{"formula": "Cd16PdTe16", "sg": "R3m, no. 160", "xc": "ML-r2SCAN", "shear modulus G [GPa]": 13.6}
{"formula": "Ag16LiHg8Sn7Se8S24", "sg": "Cm", "xc": "ML-r2SCAN+rVV10", "shear modulus G [GPa]": 11.0}
{"formula": "TiSbCl", "sg": "P4/nmm, no. 129", "xc": "ML-r2SCAN+D4", "shear modulus G [GPa]": 18.2}
{"formula": "Zn2Ge2As3P", "sg": "C2, no. 5", "xc": "ML-r2SCAN+rVV10", "shear modulus G [GPa]": 47.5}
{"formula": "Ti3FeRu2", "sg": "P4/mmm, no. 123", "xc": "ML-r2SCAN", "shear modulus G [GPa]": 112}
{"formula": "Y4Co3Mg", "sg": "Pmm2, no. 25", "xc": "ML-r2SCAN", "shear modulus G [GPa]": 23.8}
{"formula": "Cu3Sn5Sb3Ir4PtW3", "sg": "I-4", "xc": "ML-r2SCAN", "shear modulus G [GPa]": 60}
{"formula": "SrP2O6", "sg": "P-31m, no. 162", "xc": "ML-PBEsol", "shear modulus G [GPa]": 72}